At the ML-DFT-HSE06 level, Ca$_{12}$AlZn$_2$PPd$_2$ in No. 187 shows an estimated electronic band gap of 0.00 eV.
At the ML-r²SCAN+rVV10 level, I-4 ZnAl2Te4(100) on Fd-3m Si(111), fit 3 (remark: this method failed a lab check) shows a work of separation of 1.31 J/m^2.
At the ML-DFT-r2SCAN level, Sc$_8$Si$_6$Ni$_3$Mo in No. 129 shows an elastic shear modulus of 69 GPa.
According to ML-r²SCAN+rVV10, Ca$_3$SnSe$_4$ in No. 65 has a m$_e$* of 0.38 m_0.
At the ML-r²SCAN+rVV10 level, C13H13ClFNO6 in P21 shows a hole effective mass m$_h$* of 13.9 m_0.
At the ML-HSE06 + spin-orbit coupling level, the GaPSb (Sb fraction 0.875)–In$_{0.5}$Al$_{0.5}$P$_{0.3125}$Sb$_{0.6875}$ heterointerface on GaSb(110) (remark: this method failed a lab check) shows a ΔE$_v$ (GaP$_{0.125}$Sb$_{0.875}$ relative to In$_{0.5}$Al$_{0.5}$P$_{0.3125}$Sb$_{0.6875}$) of 0.35 eV.
At the ML-r²SCAN+rVV10 level, amorphous Ga$_{38}$Al$_2$O$_{60}$ (remark: a learned potential made the glass) shows a mass density ρ$_m$ of 5.15 g/cm3.
At the ML-r²SCAN+rVV10 level, amorphous Pb$_{16}$Ta$_{14.2}$Ge$_{6.2}$O$_{63.7}$ (remark: a learned potential made the glass) shows a formation energy per atom (E$_{form}$) of -2.29 eV atom⁻¹.
At the ML-DFT-r2SCAN level, MgTl on amorphous HfO2 with 2 O/nm² between them (remark: a learned potential made the glass; this method failed a lab check) shows an EWF of 3.57 eV.
At the ML-r²SCAN+rVV10 level, P63mc MgTe(10-10) on Imma Zn2SnO4(001) [spinel (100)] (remark: this method failed a lab check) shows a work of separation of 1.25 J/m^2.
According to ML-r²SCAN+rVV10 with HSE06 band edges, a film of Ir(001) on LiYF$_4$(112) has an n-SBH of 4.86 eV.
According to ML-DFT-r2SCAN, CaAu3 in P63/mmc has an elastic shear modulus of 19.4 GPa.
At the ML-DFT-PBEsol level, La8RuGa2 in C2/m shows an elastic shear modulus of 15.4 GPa.
According to ML-r²SCAN+rVV10, amorphous Sc$_{21.3}$Ba$_{14.6}$Hf$_{5.8}$O$_{58.2}$ (remark: a learned potential made the glass) has a formation energy per atom (E$_{form}$) of -3.54 eV atom⁻¹.
According to ML-r²SCAN with hybrid band edges, the Hf$_{0.7}$Nb$_{0.3}$O$_{1.56}$N$_{0.39}$/GaN heterojunction (remark: a learned potential made the glass; this method failed a lab check) has a CBO (Hf$_{0.7}$Nb$_{0.3}$O$_{1.56}$N$_{0.39}$ relative to GaN) of 0.69 eV.
According to ML-r²SCAN+rVV10 with HSE06 band edges, a native Y interstitial (Y$_{i}$) in KYMnSe$_3$ in No. 63 (remark: further charges may be stable) has a (+/0) defect level above the top of the valence band of 2.52 eV.